## Mo₃B₂(100) (P4/mbm) with a CdSe(10-10) (P6₃mc) overlayer
ML-r2SCAN+rVV10 results
remark: this method failed a lab check
separation work: 2.20 J m-2